# Learned estimates of DFT results for known or invented materials (not first-principles results)

Within ML-r²SCAN+rVV10 with HSE06 band edges, Pnma YScO3(100) on C2/c Li3TaO4(001) is found to have a ΔEv (YScO3 relative to Li3TaO4) of 0.52 eV.

Within ML-r²SCAN+rVV10, a SnRbNaTe2(001) slab (space group Pnma) is found to have a surface energy σ of 0.25 J/m².

Within ML-vdW-DF-cx, Ho6La6Cl34O (space group C2) (remark: 4f levels left out) is found to have a predicted band-gap energy of 3.75 eV.

Within ML-r2SCAN meta-GGA, Rh2Y3B2N3 (space group I4/mmm) is found to have a bulk elastic modulus of 197 GPa.

Within ML-r²SCAN with HSE06's shift, a-Hf25.5La6.6Al2.8O65.1 (remark: a learned potential made the glass; this method failed a lab check) is found to have a predicted Tauc gap of 5.56 eV.

a Sn8InRb5(111) slab (space group P4mm) (from the bulk band edges) was studied in ML-HSE06 hybrid DFT, where its E_vac − E_VBM equals 3.18 eV.

Within ML-r2SCAN meta-GGA, Ba3Al2O5F2 (space group I4/mmm) is found to have an electronic contribution to the dielectric constant of 3.37.

Within ML-r²SCAN and HSE06, GaBa2RbSe4 (space group Pnma) is found to have an electronic contribution to the dielectric constant of 4.70.

A S vacancy in Ti2Sm2O5S2 (space group I4/mmm) was studied in ML-r²SCAN with HSE06 band edges (remark: further charges may be stable; 4f levels left out), where its (+1/0) CTL above the VBM equals 2.02 eV.

Within ML-r2SCAN meta-GGA, a Pb4Pt4Nb2Sc2C(001) slab (space group P-1) is found to have a surface energy σ of 0.77 J/m².

Within ML-r2SCAN meta-GGA, a film of ErSb on AlGaAs2(001) is found to have a specific interfacial energy of 0.38 J/m².

a-Zr17.4Hf8.2Al4.4Ti4.1O65.9 was studied in ML-r²SCAN+rVV10 (remark: a learned potential made the glass), where its ρ equals 6.11 g/cm³.

Within ML-r2SCAN meta-GGA, a film of Sr5Si3 on AlSb(110) is found to have a specific interfacial energy of -0.45 J/m².

Within ML-r2SCAN meta-GGA, Zn3Au6Ag2 (space group C2/m) is found to have a plasma frequency of 7.19 eV.

V2SF5 (space group P1) was studied in ML-r²SCAN+U and HSE06, where its εs equals 6.7.

a Fe2Ba(210) slab (space group Fd-3m) was studied in ML-r²SCAN+rVV10, where its work function Φ equals 2.44 eV.

BaCaHfSnO6 (space group F-43m) was studied in ML-r2SCAN meta-GGA, where its electronic contribution to the dielectric constant from r2SCAN equals 4.03.

crystalline V3ScC4 on amorphous Al2O3 was studied in ML-r2SCAN meta-GGA (remark: a learned potential made the glass), where its unrelaxed W_sep equals 1.44 J/m².

Within ML-r2SCAN meta-GGA, amorphous germanium-arsenic-selenium (22 at.% Ge, 49 at.% As and 29 at.% Se) (remark: a learned potential made the glass) is found to have a static relative permittivity εr of 14.0.

Within ML-r²SCAN with HSE06 band edges, Ir at the Y position in Y4C3 (space group I-43d) (remark: further charges may be stable) is found to have a (0/-1) CTL above the VBM of 0.38 eV.

Within ML-r²SCAN with HSE06 band edges, interstitial O in TeMoO6 (space group Amm2) (remark: further charges may be stable) is found to have a (+1/0) CTL above the VBM of 1.88 eV.

a CuBaSb(10-13) slab (space group P6_3/mmc) was studied in ML-r2SCAN meta-GGA, where its surface energy σ equals 0.69 J/m².

NaSb3O4Cl2 (space group Amm2) was studied in ML-r2SCAN meta-GGA, where its conduction-band effective mass equals 0.55 m₀.

Pt3Fe2Ge5 (space group Cmc2_1) was studied in ML-r2SCAN meta-GGA, where its bulk elastic modulus equals 136 GPa.

Within ML-r2SCAN meta-GGA, the Sr_Tb + Tb_Sr antisite pair in SrTb (space group Pm-3m) (charge: 0) is found to have a site-exchange energy for two neighboring atoms of 0.35 eV.

A neutral Ge vacancy in La3Al2Ga4Ge5 (space group Pnma) (Ge-rich) was studied in ML-r2SCAN meta-GGA, where its E_f equals 0.93 eV.

Within ML-r²SCAN+rVV10, Rh(001) on Ta-ended Ta2N(0001) (ε-Fe2N structure) (remark: this method failed a lab check) is found to have an ideal work of separation of 6.59 J/m².

Interstitial Te in Cd8Te7S (space group F-43m) was studied in ML-HSE06 hybrid DFT (remark: further charges may be stable), where its (+1/0) CTL above the VBM equals 0.30 eV.

the interface of β-(Al0.375Ga0.625)2O3 with β-Al0.25In0.25Ga1.5O3 on β-In0.25Ga1.75O3(010) was studied in an ML model of a dielectric-dependent hybrid + SOC (remark: this method failed a lab check), where its ΔEv (β-Al0.75Ga1.25O3 relative to β-Al0.25In0.25Ga1.5O3) equals 0.02 eV.

Within ML-r2SCAN meta-GGA, Fe2Ag2Se3S (space group C2) is found to have an εs of 13.2.

the interface of KTa0.25Nb0.75O3 with SrHfO3 on Ba0.5Pb0.5HfO3(001) was studied in an ML model of a dielectric-dependent hybrid + SOC (remark: this method failed a lab check), where its ΔEv (KTa0.25Nb0.75O3 relative to SrHfO3) equals 0.74 eV.

RbSc2O (space group P4/nmm) was studied in ML-DFT (PBEsol), where its electron-phonon resistivity at 300 K equals 38.8 micro-ohm cm.